Estimates for ideal, clean interfaces

Formula & Functional & Interfacial work of separation [J/m^2] \\
\hline
I4/mmm Gd2BiO2(001) on Pm-3m SrTl(110) & ML-estimated r2SCAN+rVV10 & 1.9 \\
TiPtSn(100) deposited on CuCrO$_{2}$(1$\bar{1}$02) & ML-estimated r2SCAN+rVV10 & 1.5 \\